Estimates for ideal, clean interfaces

Pa-3 PdAs2(100) on Pm-3m YZn(110)
functional: ML-estimated r2SCAN+rVV10
separation work: 2.57 J m-2